Approximate values from a learned model for possibly hypothetical materials (not calculations).

formula & space group & theory & me* [m_e] \\
\hline
Ge4TeS3 & P-1, triclinic & ML-DFT-r2SCAN & 0.38 \\
CsCeTe2 & R-3m & ML-r²SCAN+rVV10 & 19.5 \\
RbAlTi2O6 & C2/c, monoclinic & ML-DFT-r2SCAN & 8.9 \\
Ra3Zn6Si4TeO20 & P21/m & ML-DFT-r2SCAN & 0.46 \\
Ge2SiS6 & Ibam, orthorhombic & ML-r²SCAN+rVV10 & 0.78 \\
NbHS2 & R3m, rhombohedral & ML-r²SCAN+rVV10 & 0.77 \\
Cs2SrHfAl2F14 & P3 & ML-DFT-r2SCAN & 0.81 \\
SrPaNbO6 & P-31c, trigonal & ML-DFT-r2SCAN & 14.6 \\
Rb2CdCrCl6 & I4/mmm, tetragonal & ML-r²SCAN+U+rVV10 & 0.83 \\
CsPaSb2 & R-3m, rhombohedral & ML-r²SCAN+rVV10 & 8.2 \\
Rb2AsOCl5 & I4mm, tetragonal & ML-r²SCAN+rVV10 & 0.63 \\
Tl5Te2I & I4/mcm, tetragonal & ML-r²SCAN+rVV10 & 0.232 \\
TlPuBr4 & C2/m, monoclinic & ML-r²SCAN+rVV10 & 13.8 \\
BaCrO3 & Pnma, orthorhombic & ML-DFT-r2SCAN & 12.9 \\
Ba8Ca9Hf2Co3N17 & P-1, triclinic & ML-DFT-r2SCAN & 8.2 \\
BaMgHfSe4 & Pnma, orthorhombic & ML-DFT-r2SCAN & 0.65 \\